Estimates, from a fitted model

# ML-estimated volume per atom [Å³]; ML-estimated tensile modulus [GPa]; ML-estimated polycrystalline bulk modulus [GPa]
Fe$_{3}$Pd$_{2}$Ca 16.3 130 113
Tb$_{11}$H$_{20}$N$_{2}$O$_{3}$ 11.7 130 89
In$_{2}$Lu$_{7}$ClO$_{13}$ 14.2 170 150
CdSn4H4S2N6 14.3 78 57
BaP6Ru10 14.5 240 195
Tm$_{1.9}$Yb$_{0.1}$CO$_{5}$ 11.9 150 132
Rb$_{3}$SbO$_{4}$ 21 35 33.9
CdKAsO$_{4}$ (Cmcm) 15.4 63 50
Co$_{2}$Sm$_{4}$La$_{2}$Te$_{2}$O$_{9}$ 16.3 120 104
Hf2HgH12N6Cl4 12.5 29 24.5
CoLiPH$_{2}$O$_{5}$ (Pca2$_{1}$) 9.7 80 59
LiSrSbSe$_{3}$ 26 47 32.8
Si$_{0.97}$Ru$_{0.03}$ 19.4 150 97
MgBa$_{4}$H$_{8}$S$_{2}$Br$_{2}$ (P2$_{1}$/c) 19.3 48 28.9
RbPrHI3O10 (P-1) 16.1 46 35.9
BaCaSi4O10 13.8 110 81
Mg3Re6N20 11.4 190 160
Cu$_{13}$V$_{3}$Rb$_{3}$S$_{16}$ 20 53 40.7
ZrLa2Ni4As4 17.6 140 109
Bi$_{2}$Zn$_{2}$Ca 27 44 47.2
I$_{4}$InK 45 13 10.0
KAs2ZnHO7 13.2 64 45.4
Tl$_{2}$TeSe$_{2}$V$_{2}$O$_{14}$ 15.1 54 37.8
Ca0.94Er0.06F2.055 13.5 100 84
ZnC$_{2}$O$_{2}$ (Pn$\bar{3}$m) 13.1 61 59
Ru$_{4}$Hg$_{11}$P$_{4}$Cl$_{16}$ 25 26 25.8
CrF$_{6}$ 13.4 19 11.2
NiNb$_{3}$Se$_{6}$ 19.4 110 79
MnSrSi 24 79 49.0
W$_{3}$Fe$_{2}$SrO$_{12}$ 12.6 110 108
Ba3CuIrO6 15.7 110 99
PAgN$_{2}$ 11.0 220 183